Estimates from a network trained on simulations for real and hypothetical materials (not calculations)

With ML-r2SCAN+rVV10, we obtain for the cubic ScAl3(111)/chalcopyrite AgAlTe2(110) interface (remark: this method failed a lab check) a work of separation (WoS) of 1.00 J m⁻².
Calculations on Mg7Zn3Fe3Pt29 (P4/mmm) with ML-r2SCAN yield a bulk modulus B of 207 GPa.